Estimates, from a fitted model

# ML-estimated average volume per atom [Å³]; ML-estimated thermal conductivity κ [W/(cm K)]; ML-estimated melting point [kelvin]; ML-estimated Debye temperature [K]; ML-estimated formation enthalpy [eV/atom]
Si4H12Mo5I2O16 = 12.72, 0.024, 844, 319, -1.57
RbNdF4 (rubidium neodymium fluoride) = 16.76, 0.023, 1271, 285, -3.96
ErTe4Br5 = 33.8, 0.0073, 746, 135, -0.93
KErPO4F = 13.67, 0.016, 1611, 400, -3.30
CeIn intermetallic = 29.7, 0.064, 1500, 179, -0.58
PrH3Mo2O9 = 12.72, 0.017, 1010, 321, -2.08
Pd2Au3 intermetallic = 15.98, 1.8, 1411, 210, -0.10
Ca3PBr9O19 = 16.33, 0.013, 675, 235, -0.87
K2TiH2Ge2O8 = 13.33, 0.014, 1052, 397, -2.12
KTi3Ge2P6O25 = 13.41, 0.030, 1235, 512, -2.61
Na2YF5 (sodium yttrium fluoride) = 13.24, 0.027, 1132, 402, -3.74
ordered LiInSn0.5Ge1.5 = 21.5, 0.15, 676, 234, -0.19
P2H15C6Cl3O = 11.63, 0.018, 290, 229, -0.24
PNClF = 19.10, 0.023, 339, 195, -1.27
Na6NbTlAs4 (sodium niobium thallium arsenide) = 25.3, 0.011, 1002, 215, -0.51
hexagonal ScCoIn intermetallic (space group P63/mmc) = 17.83, 0.10, 1362, 325, -0.41
Ba4NdFe3O12 (barium neodymium iron oxide) = 14.21, 0.017, 1716, 375, -2.54
K2Nb2Fe2Mo4O21 = 15.65, 0.021, 1337, 326, -2.18
Mg4CoAl5 intermetallic = 17.78, 0.29, 1013, 450, -0.17
H2P10PtNi2S30 = 23.0, 0.031, 709, 210, -0.30
GaCuAs0.5P0.5O5 = 12.23, 0.032, 1355, 414, -1.81
RhSe(HPSe4)·4H2O = 14.50, 0.013, 509, 213, -0.69
B2Pb4MoO10 = 14.82, 0.011, 1135, 233, -1.86
SrNd7N8O24 = 13.66, 0.015, 1206, 324, -1.96